A fitted model's guesses for known or invented materials (not simulated directly)

[ML-r2SCAN+rVV10] monolayer PtTe2 on PdTe2: work of separation without relaxation = 0.43 J/m^2
[ML-r2SCAN] GaSbPb2S8 (P21/c), (100) surface: valence band maximum below the vacuum level = 5.51 eV
[ML-HSE06] NaAgO (I4/mmm, No. 139), O-site vacancy (remark: further charges may be stable): (0/+) level relative to the valence band maximum = 0.53 eV
[ML-HSE06 + spin-orbit coupling] ZnSeTe (Te fraction 0.125)/InGaP (In fraction 0.75) (substrate: InP(001)) (remark: this method failed a lab check): valence-band edge of the first layer above that of the second layer = -0.18 eV